However they are worded, all statements below give machine-learned estimates of the named method's results, not calculations or measurements. Some random noise has been added.

Going by ML-predicted r2SCAN, the solute segregation energy (energy with the dopant at its preferred interface site less that with it in the semiconductor) for interstitial S at an interface site in the EuSi2/Si(110) stack (remark: an idealized interface) should be -4.41 eV.
Here the defect binding energy (pair and separate parts all uncharged, positive means bound) for substitutional Si on the Ga site with Al at a site normally held by In as its nearest neighbour in InGaAs2 is given by ML-predicted HSE06 as 0.39 eV.
This section concerns a layer of K(110) on a substrate of MgO(110) (rock salt structure) with 14.3 B atoms per square nanometre sandwiched between them (remark: this method failed a lab check: a work of adhesion's change between two substrates), whose relaxed work of separation (cost per unit area of detaching the film, with the impurity on the more favourable face) in ML-predicted r2SCAN+rVV10 is 1.14 J/m².
Method: ML-predicted r2SCAN; property: segregation energy (energy change on moving the dopant from inside the semiconductor to its most stable interface site); structure: the Zn_i defect at the plane of contact between amorphous HfSiO4 and Si(001) (remark: an idealized interface; a learned potential made the glass); value: -0.6 eV.
